Estimates, from a fitted model

# ML-estimated melting point [kelvin]
Rb0.75Bi0.25O1.87 834
MnGaSbTe<sub>4</sub> 926
C<sub>2</sub>SbS<sub>2</sub>I<sub>3</sub> 528
Sc<sub>5</sub>Si<sub>4</sub> 1917
tetragonal Cl<sub>2</sub>Xe (I4/mmm, #139) 302
V23BH12Se4O6F3 1528
Cu<sub>2</sub>MgGeO<sub>4</sub> 1359
Rb4PbO4 978